- monoclinic LiTi2O3(OH)3 in Cm, (010)-oriented surface: ML-r2SCAN+rVV10 surface energy 1.1 J/m2
- amorphous Zn60Mg23Sn17 oxide: ML-DFT (r2SCAN) (remark: a learned potential made the glass) static dielectric constant 13
- monoclinic Li2AgF4 in P2_1/c, (001)-oriented surface: ML-DFT (r2SCAN) ionization potential 7.0 eV
- amorphous Si54Sn34Sr12 oxynitride with 27% N: ML-hybrid DFT (HSE06) (remark: a learned potential made the glass) estimated gap with tail states 3.3 eV
- orthorhombic Fe2Pd3Ag3 in Immm: ML-DFT (r2SCAN) plasma frequency 5.5 eV
- film of CaGe2 on N-terminated diamond(110): ML-r2SCAN with HSE06 band edges (remark: this method failed a lab check) electron barrier 2.4 eV
- tetragonal Na3Fe2CoO6 in I-4: ML-DFT (r2SCAN) hole mass 7 m_e
- Zr10In6Sn9S5 in I4/mmm: ML-DFT (r2SCAN) formation energy -0.8 eV/atom
- Mg on CdZnTe2(110): ML-DFT (r2SCAN) interface energy -0.4 J/m²
- amorphous Nb26.3Ba3.9O69.7: ML-r2SCAN+rVV10 (remark: a learned potential made the glass) formation energy -2.9 eV/atom
- Pb3Bi on amorphous HfO2: ML-DFT (r2SCAN) (remark: a learned potential made the glass; this method failed a lab check) effective work function 4.2 eV
- cubic Mg6TiSe8 in Fm-3m: ML-r2SCAN+rVV10 and HSE06 static dielectric constant 19